Estimates for ideal, clean interfaces

At the estimated r²SCAN+rVV10 level, the Zr₂InN(101̄0) (P6₃/mmc)/CaAg(010) (Cmcm) interface shows a W_sep of 1.03 J/m^2.
At the estimated r²SCAN+rVV10 level, the ZrW₂(100) (Fd3̄m)/Ga₂AsP(112) (P4̄m2) [zincblende (110)] interface (remark: this method failed a lab check: work of separation) shows a W_sep of 3.44 J/m^2.
At the estimated r²SCAN+rVV10 level, the Rh(111) (Fm3̄m)/BaMoO₃(100) (Pm3̄m) interface shows a W_sep of 2.56 J/m^2.
According to estimated r²SCAN+rVV10, the NbSb₂(201̄) (C2/m)/CaMg₂As₂(0001) (P3̄m1) interface (remark: this method failed a lab check: work of separation) has a W_sep of 0.77 J/m^2.
According to estimated r²SCAN+rVV10, P-6m2 ZrTe(11-20) on Fm-3m KBr(100) (remark: this method failed a lab check: work of separation) has a W_sep of 0.33 J/m^2.
At the estimated r²SCAN+rVV10 level, the TiN(100) (Fm3̄m)/Nb₃Sn(100) (Pm3̄n) interface shows a W_sep of 1.97 J/m^2.
At the estimated r²SCAN+rVV10 level, the TmTl(100) (Pm3̄m)/ZnSnAs₂(100) (I4̄2d) interface (remark: this method failed a lab check: work of separation) shows a W_sep of 2.61 J/m^2.
At the estimated r²SCAN+rVV10 level, the AgAlSe₂(110) (I4̄2d)/Sr₂Sn(001) (Pnma) interface shows a W_sep of 1.03 J/m^2.
According to estimated r²SCAN+rVV10, the AlP(110) (F4̄3m)/KAs(001) (P2₁2₁2₁) interface has a W_sep of 0.4 J/m^2.
At the estimated r²SCAN+rVV10 level, P-3m1 SrZn2As2(0001) on P-3m1 Ge2As2Te5(0001) shows a W_sep of 0.57 J/m^2.
At the estimated r²SCAN+rVV10 level, the CdSe(0001)B (P6₃mc)/ThSe₂(001) (Pnma) interface shows a W_sep of 0.98 J/m^2.
According to estimated r²SCAN+rVV10, the Nb(110) (Im3̄m)/Ca₄P₂O(001) (I4/mmm) interface (remark: this method failed a lab check: work of separation) has a W_sep of 1.36 J/m^2.
At the estimated r²SCAN+rVV10 level, the Os(0001) (P6₃/mmc)/W₂B(001) (I4/mcm) interface shows a W_sep of 6.32 J/m^2.
According to estimated r²SCAN+rVV10, Fm-3m Ir(111) on P4/mmm FeNi(100) has a W_sep of 5.1 J/m^2.
According to estimated r²SCAN+rVV10, the IrO₂(110) (P4₂/mnm)/BaAu₂O₄(101) (I4₁/a) interface (remark: this method failed a lab check: work of separation) has a W_sep of 1.56 J/m^2.
According to estimated r²SCAN+rVV10, the Cu(100) (Fm3̄m)/GeO₂(110) (P4₂/mnm) interface (remark: this method failed a lab check: work of separation) has a W_sep of 1.41 J/m^2.
According to estimated r²SCAN+rVV10, P-62m Pt2Ge(10-11) on Fm-3m Co(100) has a W_sep of 3.59 J/m^2.
At the estimated r²SCAN+rVV10 level, the W₂B(001) (I4/mcm)/Gd₂BiO₂(001) (I4/mmm) interface shows a W_sep of 3.78 J/m^2.
According to estimated r²SCAN+rVV10, Fd-3m LuRh2(111) on P-31m PbSb2O6(11-20) (remark: this method failed a lab check: work of separation) has a W_sep of 4.01 J/m^2.
At the estimated r²SCAN+rVV10 level, the CuAu(101)–wurtzite-structured GaN(101̄0) interface (remark: this method failed its lab check) shows a W_sep of 1.62 J/m^2.
At the estimated r²SCAN+rVV10 level, the Pt₆Si₅(001) (P2₁/m)/Zr₂Si(211) (I4/mcm) interface shows a W_sep of 3.59 J/m^2.
According to estimated r²SCAN+rVV10, the SiTe₂(0001) (P3̄m1)/Pt(111) (Fm3̄m) interface has a W_sep of 2.02 J/m^2.
At the estimated r²SCAN+rVV10 level, the ZrRh₃(100) (Pm3̄m)/LiBr(100) (Fm3̄m) interface (remark: this method failed a lab check: work of separation) shows a W_sep of 0.94 J/m^2.
According to estimated r²SCAN+rVV10, the Ag(111)–lithium niobate-structured LiTaO₃(112̄0) interface (remark: this method failed a lab check: a work of adhesion's change between two substrates) has a W_sep of 0.68 J/m^2.